# Predictions of a model fitted to DFT for real and hypothetical materials (not calculations)

ML-hybrid DFT (HSE06) predicts that Co on the Mn site in Be₃MnTe₄ (I4̄2m) (remark: further charges may be stable) has a charge-state transition level (1-/0) referenced to the VBM of 1.57 eV.

ML-r²SCAN with HSE06 band edges gives Co on the Ge site in ordered Sn₀.₅Ge₀.₅Se₀.₁₂₅S₀.₈₇₅ (Pm) (remark: further charges may be stable) a charge-state transition level (1-/0) referenced to the VBM of 0.70 eV.

ML-hybrid DFT (HSE06) gives a Ga monovacancy in ordered CsIn₁.₅Ga₁.₅Sb₂P₂ (P2₁) (remark: further charges may be stable) a charge-state transition level (1-/0) referenced to the VBM of 0.38 eV.

ML-hybrid DFT (HSE06) predicts that Li on the Cd site in ordered Hg₀.₅Cd₀.₅Se₀.₅S₀.₅ (R3m) (remark: further charges may be stable) has a charge-state transition level (1-/0) referenced to the VBM of 0.02 eV.

ML-r²SCAN with HSE06 band edges predicts that an O monovacancy in YOHS (P2₁/m) (remark: further charges may be stable) has a charge-state transition level (1-/0) referenced to the VBM of 3.51 eV.

ML-hybrid DFT (HSE06) gives N on the S site in In₅Tb₃S₁₂ (P2₁/m) (remark: further charges may be stable; 4f levels left out) a charge-state transition level (1-/0) referenced to the VBM of 0.43 eV.

ML-hybrid DFT (HSE06) gives F on the S site in SnRhAgS₄ (Imma) (remark: further charges may be stable) a charge-state transition level (1-/0) referenced to the VBM of 1.53 eV.

ML-r²SCAN+rVV10 with HSE06 band edges gives Ag on Ga's site in InGa2As3 (Cc) (remark: further charges may be stable) a charge-state transition level (1-/0) referenced to the VBM of 0.08 eV.

ML-r²SCAN with HSE06 band edges gives Li on the Ca site in CaAl₂O₇B₂ (R3̄c) (remark: further charges may be stable) a charge-state transition level (1-/0) referenced to the VBM of 1.81 eV.

ML-hybrid DFT (HSE06) predicts that an O interstitial in Cs₂HBO₂ (Cmc2₁) (remark: further charges may be stable) has a charge-state transition level (1-/0) referenced to the VBM of 2.50 eV.

ML-hybrid DFT (HSE06) predicts that Sr on V's site in AgSrVO4 (Pnma) (remark: further charges may be stable) has a charge-state transition level (1-/0) referenced to the VBM of 1.24 eV.

ML-r²SCAN+rVV10 with HSE06 band edges predicts that a Mo monovacancy in Mo₂Se₃O (P3m1) (remark: further charges may be stable) has a charge-state transition level (1-/0) referenced to the VBM of 0.59 eV.

ML-r²SCAN+rVV10 with HSE06 band edges predicts that N on the Te site in ordered Hg₀.₂₅Cd₀.₇₅Te (P4̄3m) (remark: further charges may be stable) has a charge-state transition level (1-/0) referenced to the VBM of 0.05 eV.

ML-DD-RSH-CAM gives a Ga interstitial in Ga₇Ta₂Sc₂Hf₂N₁₅ (Pca2₁) (remark: further charges may be stable) a charge-state transition level (1-/0) referenced to the VBM of 2.87 eV.

ML-hybrid DFT (HSE06) predicts that Au on the Te site in Sc₂GeTe₄ (Fd3̄m) (remark: further charges may be stable) has a charge-state transition level (1-/0) referenced to the VBM of 0.20 eV.

ML-hybrid DFT (HSE06) gives an In antisite on the O site in InLiGe₂O₆ (C2/c) (remark: further charges may be stable) a charge-state transition level (1-/0) referenced to the VBM of 3.87 eV.

ML-r²SCAN with HSE06 band edges predicts that N on O's site in Ca3MgO4 (Cmmm) (remark: further charges may be stable) has a charge-state transition level (1-/0) referenced to the VBM of 2.45 eV.

ML-DD-RSH-CAM gives a S monovacancy in GaAuS₂ (I4̄2d) (remark: further charges may be stable) a charge-state transition level (1-/0) referenced to the VBM of 1.29 eV.

ML-r²SCAN with HSE06 band edges predicts that O on the P site in ordered BeGeAs₀.₅P₁.₅ (C2) (remark: further charges may be stable) has a charge-state transition level (1-/0) referenced to the VBM of 0.82 eV.

ML-DD-RSH-CAM gives a N monovacancy in Al₃Ca₃N₅ (P1̄) (remark: further charges may be stable) a charge-state transition level (1-/0) referenced to the VBM of 4.20 eV.

ML-DD-RSH-CAM gives N on the O site in SrVO₅SF (Pbca) (remark: further charges may be stable) a charge-state transition level (1-/0) referenced to the VBM of 3.67 eV.

ML-r²SCAN with HSE06 band edges gives interstitial Si in Be2SiS4 (Pnma) (remark: further charges may be stable) a charge-state transition level (1-/0) referenced to the VBM of 2.88 eV.

ML-hybrid DFT (HSE06) predicts that Zn on Sn's site in Mg2ZnSnO5 (Cmc21) (remark: further charges may be stable) has a charge-state transition level (1-/0) referenced to the VBM of 0.81 eV.

ML-hybrid DFT (HSE06) gives Li on the Cd site in CdSiN₂ (I4̄2d) (remark: further charges may be stable) a charge-state transition level (1-/0) referenced to the VBM of 0.50 eV.

ML-r²SCAN+rVV10 with HSE06 band edges predicts that N on Se's site in MgGa2Se2S2 (R-3m) (remark: further charges may be stable) has a charge-state transition level (1-/0) referenced to the VBM of 0.62 eV.

ML-hybrid DFT (HSE06) predicts that an O interstitial in Ba₂SiO₄ (Fddd) (remark: further charges may be stable) has a charge-state transition level (1-/0) referenced to the VBM of 2.76 eV.

ML-r²SCAN+rVV10 with HSE06 band edges gives Ni on the Sn site in SnI₄O₁₂ (P1̄) (remark: further charges may be stable) a charge-state transition level (1-/0) referenced to the VBM of 1.25 eV.

ML-r²SCAN with HSE06 band edges predicts that N on the O site in BaGeTeO₆ (P6̄c2) (remark: further charges may be stable) has a charge-state transition level (1-/0) referenced to the VBM of 2.95 eV.

ML-r²SCAN with HSE06 band edges predicts that La on the Ge site in ordered Ge₀.₃₁₂₅Si₀.₆₈₇₅ (P1) (remark: further charges may be stable) has a charge-state transition level (1-/0) referenced to the VBM of 0.27 eV.

ML-hybrid DFT (HSE06) gives P on the Si site in Ag₂SrSiS₄ (I222) (remark: further charges may be stable) a charge-state transition level (1-/0) referenced to the VBM of 0.91 eV.

ML-r²SCAN with HSE06 band edges predicts that a Cu interstitial defect in AgBi₃O₁₀P₂ (P1) (remark: further charges may be stable) has a charge-state transition level (1-/0) referenced to the VBM of 2.81 eV.

ML-hybrid DFT (HSE06) predicts that a Sn monovacancy in SnGaMgH (P3m1) (remark: further charges may be stable) has a charge-state transition level (1-/0) referenced to the VBM of 0.33 eV.